Machine-learning estimates for materials that may not exist (not simulated directly).

According to an ML model of a learned potential, amorphous aluminum-tellurium-selenium (12 at.% Al, 35 at.% Te and 53 at.% Se) has a density of 4.73 g/cm³.